# Surrogate-model predictions for real and hypothetical materials (not first-principles results)

When Co2SbTe2 in P63/mmc is calculated with ML-r²SCAN+rVV10, the bulk elastic modulus is 58 GPa. We ran ML-r²SCAN on BaIr2Si2 in I4/mmm and found that its bulk elastic modulus is 86 GPa. When CdInSn2O6 in R3 is calculated with ML-r²SCAN, the bulk elastic modulus is 150 GPa. When orthorhombic Mg14GaVO16 in Pmmm is calculated with ML-r²SCAN+U, the bulk elastic modulus is 159 GPa. When cubic Mn15Ni16Rh in Fm-3m is calculated with ML-r²SCAN, the bulk elastic modulus is 161 GPa. When orthorhombic BaAg2PtMg in Imm2 is calculated with ML-r²SCAN, the bulk elastic modulus is 61 GPa. We ran ML-r²SCAN on tetragonal Sr2CrCoO6 in P4/mmm and found that its bulk elastic modulus is 171 GPa. When trigonal Hf3Fe2O2 in P-3m1 is calculated with ML-r²SCAN, the bulk elastic modulus is 181 GPa.